These calculated values have been blurred a little, so none is exact

{"compound": "α-quartz SiO2", "system": "+2 state of diffusing Ca interstitials", "method": "approximate r2SCAN", "migration barrier (along [0 0 1]) [eV]": 0.56}
{"compound": "β-Ga2O3", "system": "complex of S in place of one O atom and S on the O site", "method": "approximate HSE06", "remark": "S_O–S_O(+4) may not be converged; the host may rearrange around S_O–S_O(+4)", "binding energy of the pair in charge state +4 [eV]": -0.76}
{"compound": "monoclinic ZrO2", "space_group": "P21/c", "system": "interstitial F atom immediately neighbouring an interstitial F atom", "method": "approximate HSE06", "remark": "the host may rearrange around F_i–F_i(0); the host may rearrange around F_i(0); F_i can rearrange into a lower defect", "binding energy of the 0 complex [eV]": 1.89}
{"compound": "baddeleyite-type HfO2", "system": "sulfur on the oxygen site beside niobium on the hafnium site", "method": "approximate HSE06", "remark": "a level of Nb_Hf–S_O may be missing", "binding energy (positive if they attract) (Nb_Hf(+1) + S_O(0) → Nb_Hf–S_O(+1)) [eV]": 0.01}
{"compound": "2H-WSe2", "system": "Cl occupying one Se site with a single Re atom replacing W as its nearest neighbour", "method": "approximate HSE06", "remark": "the donor level of Re_W is probably too deep", "defect-pair binding energy for Cl_Se(+1) + Re_W(+1) → Cl_Se–Re_W(+2) [eV]": -0.4}
{"compound": "YF3", "space_group": "Pnma", "system": "migration of interstitial hafnium, orthorhombic, charge +4", "method": "approximate r2SCAN", "remark": "The lowest form's or the saddle's largest moves, in the smaller cell and then in HSE06, add up to over 0.8 Å, so HSE06's value is less sure", "activation energy for migration (along [0 1 0]) [eV]": 1.51}
{"compound": "wurtzite AlN", "space_group": "P63mc", "system": "Si at a site normally held by Al adjacent to the Zr_Al substitutional defect", "method": "approximate HSE06", "remark": "the host may rearrange around Si_Al–Zr_Al(-2)", "binding energy of the -2 complex [eV]": 1.88}
{"compound": "BN", "space_group": "F-43m", "system": "In_int^+3, zinc-blende", "method": "approximate HSE06", "remark": "In r2SCAN a form with the displaced host atom further from the guest, or the host further rearranged, lies up to 0.3 eV below the lowest compact form", "migration energy (in all three dimensions) [eV]": 4.83}
{"compound": "wurtzite GaN", "space_group": "P63mc", "system": "In_Ga substitutional defect and interstitial F on neighbouring sites", "method": "approximate HSE06", "remark": "In_Ga–F_i can rearrange into a lower defect; F_i can rearrange into a lower defect", "binding energy (positive if they attract) (Fermi level at the conduction band's bottom) [eV]": 0.57}
{"compound": "α-Al2O3", "system": "complex of yttrium at an aluminum site and an O_i interstitial", "method": "approximate HSE06", "thermodynamic +2/+1 level above the valence band [eV]": 0.9}
{"compound": "crystalline InGaZnO4, with Ga and Zn ordered in rows", "system": "Zn substituting for Ga beside Zn in place of one Ga atom", "method": "approximate HSE06", "0/-1 charge-state transition energy above the VBM [eV]": 0.84}
{"compound": "zinc-blende SiGe", "space_group": "F-43m", "system": "substitutional C on the Si site next to As on the Si sublattice, an ordered alloy", "method": "approximate HSE06", "remark": "As_Si–C_Si(+1) can rearrange into a lower defect; at or just beyond a band edge in HSE06", "transition level above valence band (+1/0) [eV]": 0.63}
{"compound": "zinc-blende InP", "system": "S-on-P substitution directly beside S occupying one P site", "method": "approximate HSE06", "binding energy in the neutral charge state [eV]": 0.16}
{"compound": "zinc-blende GaAs", "system": "nearest-neighbour pair of the H interstitial and the S-on-As substitution", "method": "approximate HSE06", "ε(+2/0) referenced to the valence band edge [eV]": 0.25}
{"compound": "anatase TiO2", "system": "Al on Ti's site", "method": "approximate HSE06", "ε(0/-1) referenced to the valence band edge [eV]": 0.62}
{"compound": "diamond", "system": "N substituting for C as a nearest neighbour of a vacant C site", "method": "approximate HSE06", "charge-conserving binding energy for N_C(-1) + v_C(-1) → N_C–v_C(-2) [eV]": 4.09}